Machine-learning estimates, not calculations

Q: What does ML-r2SCAN+rVV10 give for P-31m Li2ZrF6(10-10) on P2/c InNbO4(110)?
A: The interface separation energy is 0.59 J m-2.

Task: estimate the ML-r2SCAN+rVV10 result for CdI2-type palladium ditelluride (0001) deposited on cubic V3Sb (111).
Answer: interface separation energy 2.91 J m-2

Task: estimate the ML-r2SCAN+rVV10 result for P63/mmc Cd(0001) on Pm-3n Nb3Au(100).
Answer: interface separation energy 2.4 J m-2

Task: estimate the ML-r2SCAN+rVV10 result for P63/mmc VP(10-10) on I41/a CaZnF4(101) (remark: this method failed a lab check: work of separation).
Answer: interface separation energy 1.03 J m-2

Task: estimate the ML-r2SCAN+rVV10 result for P-31m Ta2N(10-10) on Pnma Sr2Si(100) (remark: this method failed a lab check: work of separation).
Answer: interface separation energy 1.79 J m-2

Task: estimate the ML-r2SCAN+rVV10 result for face-centered cubic platinum (110) deposited on tantalum nitride (10-11) (P-6m2).
Answer: interface separation energy 5.32 J m-2

Q: What does ML-r2SCAN+rVV10 give for h-YInO3 (10-10) deposited on cubic lead selenide (100)?
A: The interface separation energy is 1.26 J m-2.

Task: estimate the ML-r2SCAN+rVV10 result for fcc copper (100) deposited on monoclinic titanium trisulfide (101) (remark: this method failed a lab check: work of separation).
Answer: interface separation energy 1.75 J m-2

Task: estimate the ML-r2SCAN+rVV10 result for C2/m Nb2Se(001) on I4/mmm TiAl3(101).
Answer: interface separation energy 1.84 J m-2

Q: What does ML-r2SCAN+rVV10 give for orthorhombic zirconium digermanide (001) deposited on ζ-Fe2N-type divanadium carbide (110)?
A: The interface separation energy is 4.05 J m-2.

Q: What does ML-r2SCAN+rVV10 give for trigonal thulium oxysulfide (0001) deposited on silicon carbide (111)A (F-43m)?
A: The interface separation energy is 3.15 J m-2.

Q: What does ML-r2SCAN+rVV10 give for I222 Ag2BaSnSe4(010) on Cmce KO(111)?
A: The interface separation energy is 0.28 J m-2.